Estimates, from a fitted model

# ML-estimated melting point [kelvins]; ML-estimated thermal conductivity [W/(m K)]; ML-estimated bulk modulus B [GPa]
Ho2Cd [I4/mmm] is 1400 12 54
In3Na8SeN5 is 1100 3.2 48.2
Rb2SeBr6 is 880 0.56 16.1
InCu is 780 78 81
InO3Tl4 is 850 1.5 28.3
CaCu2 is 980 80 64
ReLiS4 is 930 3.6 26.6
InPrCsSbO6 is 1900 2.6 125
CrSr3O6 is 1600 2.3 66
BrF2Rb is 500 0.77 16.8
Pd2Al2Ca is 1400 48 96
PtBr2 (platinous bromide) is 680 3.8 18.6
Gd2.99Nd0.01Ga5O12 is 2000 6.3 173
SmLi3I6 is 810 0.46 16.4